Cd2 F9 K3 Mg1 in P-3m1 was studied in ML-r2SCAN, where its CBM effective mass equals 0.55 mₑ. Within ML-r2SCAN, As2 O7 Re1 in P-1 is found to have a CBM effective mass of 3.4 mₑ. Within ML-r2SCAN, Al2 Co1 O6 V1 in R3 is found to have a CBM effective mass of 10.3 mₑ. Be2 F8 K2 Pb1 in R-3m was studied in ML-r2SCAN, where its CBM effective mass equals 1.79 mₑ.